Surrogate-model predictions for materials that may not exist.

compound & symmetry & functional & energy difference from the first conduction band to the next with the same spin [eV] \\
\hline
rhombohedral KCeTe$_{2}$ & R$\bar{3}$m & ML-r2SCAN+rVV10 & 0.0 \\
monoclinic Sr$_{2}$Ca$_{6}$Co$_{3}$Ni$_{9}$F$_{40}$ & C2 & ML-r2SCAN+U & 0.0 \\
TlCuNpTe3 & Cmcm & ML-r2SCAN+rVV10 & 0.0 \\
cubic BiCrF$_{6}$ & Fm$\bar{3}$m & ML-r2SCAN+U & 0.1 \\
HgV2(Br2O7)2 & P-1 & ML-r2SCAN+U & 0.0 \\
monoclinic Na$_{2}$MnCr$_{2}$S$_{6}$ & C2/m & ML-r2SCAN & 0.1 \\
triclinic ZnNiO$_{3}$ & P$\bar{1}$ & ML-r2SCAN+U & 0.1 \\
orthorhombic Ca2PrCu2GaO7 & Ima2, orthorhombic & ML-r2SCAN & 0.0 \\